compound & symmetry & system & method & remark & result \\
\hline
cubic Ta(110)/tetragonal SrWO₄(101) & - & - & ML-r²SCAN+rVV10 with HSE06 band edges & this method failed a lab check & electron Schottky barrier 0.90 eV \\
monoclinic GdSiS₃ & P2₁ & - & ML-r²SCAN & - & optical dielectric constant 6.37 \\
cubic Sr₄Mg₄CdAg₃Sn₈ & I4̄3m & - & ML-r²SCAN & - & incompressibility 45.9 GPa \\
monoclinic FePtInO₅ & P2₁ & - & ML-r²SCAN+U & - & formation energy from the elements -1.38 eV/atom \\
Mg2O(SO4) & C2/m & (001) surface, from the bulk band edges & ML-HSE06 & - & valence band maximum below the vacuum level 9.22 eV \\
KTa0.75Sb0.25O3/KTaO3 on Ba0.5Pb0.5SnO3(001) & - & - & an ML model of a dielectric-dependent hybrid+SOC & this method failed a lab check & CBO (KTaO₃ − KTa₀.₇₅Sb₀.₂₅O₃) -0.07 eV \\
orthorhombic Ba₄Sb₆O₁₃ & Amm2 & - & ML-r²SCAN & - & electron band mass 0.89 m_e \\
Y2CdPb6 & Pmma & (101) surface & ML-r²SCAN & - & E_vac − E_F 3.88 eV \\
monoclinic La₃GdSc₄O₁₂(102̄) slab & Pm & - & ML-r²SCAN & - & E_surf 1.31 J m⁻² \\
orthorhombic KSr₅O₆(OH)₄·2H₂O & Aea2 & - & ML-r²SCAN+rVV10 & - & valence-band hole effective mass 7.7 m_e \\
rhombohedral Ti₁₅RuC₁₃ & R3m & - & ML-PBEsol & - & G-modulus 156 GPa \\
1L-MoSi₂N₄/Bi(011̄2) interface & - & - & ML-r²SCAN+rVV10 & - & unrelaxed work of separation W_sep 0.29 J m⁻² \\